{"formula": "ordered Zr0.875Hf0.125NbO3N", "sg": "No. 1", "xc": "ML-HSE", "remark": "without LO-TO splitting", "highest Γ-point phonon frequency [cm-1]": 861}